Learned estimates of DFT results for known or invented materials

Calculations on Ti1 Y1 Zn6 (P-6m2, hexagonal) with ML-r²SCAN yield a wavelength of the reflectance dip of 470 nm.
Calculations on ScCu2Zn10 (Fmmm) with ML-r²SCAN yield a wavelength of the reflectance dip of 522 nm.
With ML-r²SCAN, we obtain for zinc-blende CPt a wavelength of the reflectance dip of 465 nm.
Calculations on Ca7 Na1 Pd8 Sc4 (Pmmm, orthorhombic) with ML-r²SCAN yield a wavelength of the reflectance dip of 414 nm.
With ML-r²SCAN, we obtain for Ag2 Al5 Y6 (P3m1, trigonal) a wavelength of the reflectance dip of 478 nm.
With ML-r²SCAN, we obtain for Eu4 Pd7 U1 (C2/m, monoclinic) a wavelength of the reflectance dip of 537 nm.
Calculations on GaHf6N8 (Cm) with ML-r²SCAN yield a wavelength of the reflectance dip of 554 nm.
With ML-r²SCAN, we obtain for YMgFe2 (P4/nmm) a wavelength of the reflectance dip of 480 nm.